Estimates, from a fitted model

# ML-estimated fundamental gap [eV]; ML-estimated thermal conductivity [W/(m K)]
Fe0.4Ni0.6F2 | 5.08 4.5
Sr1.93Ca0.07NiWO6 (#87) | 3.17 2.9
SrMgGeSe4 | 2.41 1.0
Na5Si2AgS7 (#15) | 3.18 0.75
SrAs3 | 0.73 1.2
Co0.26Rh2.74O4 | 1.70 9
CsZr0.3W1.7O6 | 3.45 1.5
HfS1.7Se0.3 | 1.67 4.9
ZrFe2Si | 0.44 18
ScTlS3O8 | 4.65 1.5
Sc3TaO7 | 4.56 2.3
LiCeTlO3 | 2.48 1.9
Ni0.75Zn0.25O | 3.58 11
Ba2Nd0.26Sb1.74S5 | 1.96 0.60
Ag2Mg3Se4 | 2.19 0.9
KYTe2 | 2.44 2.2
V2In2IO9 | 2.99 2.3
CsPbBr1.77Cl1.23 | 2.56 0.34
InSb0.99Bi0.01 | 0.17 10
BaCeCuSe3 | 1.71 1.0
K2TePtBr2Cl4 | 1.80 0.60
Ba1.97Cd0.03NiWO6 | 3.23 3.5
Cs2ZrI6 | 2.30 0.46
Al1.73Fe0.27O3 | 3.76 9
Rb3SeH | 3.26 1.0
K0.95Cs0.05BS2 | 3.51 1.9
Bi3YTe0.5W0.5O9 | 2.96 1.1
RbY0.9Tb0.1ZnTe3 | 1.72 0.9
Cu0.9Hg2.1InS4 | 0.87 1.4
KNaMoO4 | 4.56 2.1
Ba4Er2Ag6Sn3S16 | 2.05 0.51
CsCu2TeSe6 | 1.32 0.55